Within ML-DFT-r2SCAN, ScNb5Rh6 (P2/m, No. 10) is found to have a real part of the dielectric function at 633 nm of -2.2.